Estimates, from a fitted model

# ML-estimated Vickers hardness [HV]; ML-estimated linear thermal expansion coefficient [10⁻⁶ K⁻¹]
V1.59Ni2Sn1.41: 474 12.7
Ga1.99Cr0.01O3: 1320 5.9
Yb2AlB2: 637 12.0
Gd2BIrPd5: 489 10.6
LuAl: 458 14.3
Sc3Ge5: 421 14.7
Ti0.3W0.7C: 2964 6.4
Eu0.7Ca0.3PtIn4: 291 16.5
SrYCuSe3: 232 14.7
Pd4Si: 511 12.9
LiSnF3: 193 28.1
Mn2.66B1.7Rh5W0.3 (P4/mbm, no. 127): 660 10.7
Cu4SiC4 (P63mc): 769 11.9
CePt12: 191 8.0
Li3CuN2 (Ibam, no. 72): 370 22.3
BaZn: 79 19.8